Learned estimates of DFT results:

Crystal	Method	Remark	Electron barrier from the first layer into the second [eV]
InAs0.5P0.5–In0.25Al0.75P0.5Sb0.5 heterointerface, (110) orientation, at the in-plane lattice constant of In0.0625Al0.75Ga0.1875As	ML-HSE06 + SOC	this method failed a lab check	0.30
Zn0.4375Mg0.5625Te–Hg0.25Cd0.75Se heterointerface, (001) orientation, at the in-plane lattice constant of ZnTe	ML-HSE06 + SOC	this method failed a lab check	-1.58
CdS0.75Te0.25–GaAs0.5Sb0.5 heterointerface, (001) orientation, at the in-plane lattice constant of In0.5625Al0.4375As	ML-HSE06 + SOC	this method failed a lab check	0.39
In0.0625Ga0.9375As/AlAs0.25Sb0.75 on GaSb(001)	ML-HSE06 + SOC	this method failed a lab check	1.08